{"compound": "MgFe₃Sn intermetallic", "space_group": "P2₁/m", "method": "ML-r²SCAN", "K0 [GPa]": 93}
{"compound": "INa₃O", "space_group": "P6₃/mmc", "method": "ML-r²SCAN and r²SCAN+rVV10", "total (electronic + ionic) dielectric constant": 7.9}
{"compound": "manganese palladium sulfide Mn₂Pd₃S₆", "space_group": "Pmma", "method": "ML-r²SCAN", "K0 [GPa]": 47.9}
{"compound": "LaRh3 on CdZnTe2(001)", "method": "ML-r²SCAN with HSE06 band edges", "remark": "this method failed a lab check", "barrier height ΦBn [eV]": 0.26}
{"compound": "calcium bismuth selenide Ca₄Bi₂Se", "space_group": "I4/mmm", "system": "point defect Vac_Bi, in the growth that favours it most", "method": "ML-r²SCAN+rVV10 with HSE06 band edges", "remark": "further charges may be stable", "defect formation energy at mid-gap [eV]": 1.06}
{"compound": "Ni2PdO4", "space_group": "I213", "method": "ML-r²SCAN", "electronic dielectric constant": 8.7}
{"compound": "CaCu₂ZnGa intermetallic", "space_group": "Imm2", "method": "ML-r²SCAN", "K0 [GPa]": 76}
{"compound": "interface of KNbO₃ with K₀.₅Ag₀.₅Ta₀.₅Nb₀.₅O₃, strained to LaGa₀.₇₅Sc₀.₂₅O₃ (001)", "method": "an ML model of a dielectric-dependent hybrid with spin–orbit coupling", "remark": "this method failed a lab check", "CBM of K₀.₅Ag₀.₅Ta₀.₅Nb₀.₅O₃ relative to KNbO₃ [eV]": 0.36}